crystal & symmetry & functional & remark & result \\
\hline
film of tetragonal Sr2Nb5O9(001) on rhombohedral Al2O3(0001) & - & ML-r²SCAN+rVV10 with HSE06 band edges & this method failed a lab check & n-SBH 3.72 eV \\
rhombohedral Zr7Ti14In7PtAu8 & R-3m & ML-DFT (r2SCAN) & - & free-carrier plasma frequency 1.49 eV \\
amorphous Si67Al25Ir8 oxynitride with 30% N & - & ML-r²SCAN+rVV10 & a learned potential made the glass & formation energy per atom (E_form) -2.32 eV atom⁻¹ \\
a-Sr–Al–O–N (47.9 at.% Sr, 3.1 at.% Al, 42.2 at.% O and 6.9 at.% N) & - & ML-r²SCAN+rVV10 & a learned potential made the glass & mass per unit volume 4.32 g/cm3 \\
a-Ge8Sb31Se61 & - & ML-r²SCAN+rVV10 & a learned potential made the glass & modulus of elasticity in tension 18.0 GPa \\
monoclinic Cs3La7Se12 & Cm & ML-DFT (r2SCAN) & - & mean κ_lat at 300 K with no phonon–isotope scattering (r2SCAN phonon BTE) 0.93 W/(m K) \\
Al3Ga2Ag6Ge & Pmmn & ML-DFT (r2SCAN) & - & rigidity modulus 26.6 GPa \\
monoclinic Y6MgZr2Ga & Cm & ML-DFT (r2SCAN) & - & ρ(300 K) 183 μΩ-cm \\
In20Ni3Pd2 & R-3m & ML-DFT (r2SCAN) & - & ρ(300 K) 21.4 μΩ-cm \\
tetragonal V2Fe6TcPd3Rh & I-42m & ML-DFT (r2SCAN) & - & free-carrier plasma frequency 3.52 eV \\
BiV–amorphous HfO2 interface & - & ML-DFT (r2SCAN) & a learned potential made the glass; this method failed a lab check & effective work function 4.20 eV \\
CsCrP2S7 & C2 & ML-G0W0 with spin-orbit coupling & - & predicted band gap 3.64 eV \\